crystal  space group  functional  remark  predicted E_g [eV]
Ga-Ta-Tc compound GaTaTc2  R3m  ML-DFT-r2SCAN  -  0.0
CdAl2Se4 (cadmium aluminum selenide)  P3m1  ML-DFT-r2SCAN  -  0.7
Ba2LaLuZn4Si4B3  P1  ML-DFT-r2SCAN  -  0.0
Sr-Au-Al-Sn compound Sr2Au4Al3Sn  P-4m2  ML-DFT-r2SCAN  -  0.0
CsHg2F5  Immm  ML-DFT-r2SCAN  -  1.9
SrCdInHgF7  R3m  ML-r2SCAN+rVV10  -  2.3
K4Cu3NiF12 (potassium copper nickel fluoride)  R-3m  ML-r2SCAN+U  -  1.7
Y4GaN5 (yttrium gallium nitride)  Pca2_1  ML-DFT-r2SCAN  -  0.7
Ta4P3 (tantalum phosphide)  Cmcm  ML-r2SCAN+rVV10  -  0.0
LaBi3S2Br4O2  P-1  ML-r2SCAN+rVV10  -  2.0
Cr-Ni-Al compound Cr2Ni4Al27  P1  ML-DFT-r2SCAN  -  0.0
ZrTa5C3 (zirconium tantalum carbide)  C2/m  ML-DFT-r2SCAN  -  0.0
Pd-Cu-Zn compound PdCuZn3  I4mm  ML-DFT-r2SCAN  -  0.0
CsCl-type YbPd  -  ML-DFT-r2SCAN  -  0.0
La3P2 (lanthanum phosphide)  P-3m1  ML-r2SCAN+rVV10  -  0.0
Pd-Tm-Cr compound PdTmCr6  P4/mmm  ML-DFT-r2SCAN  4f levels left out  0.0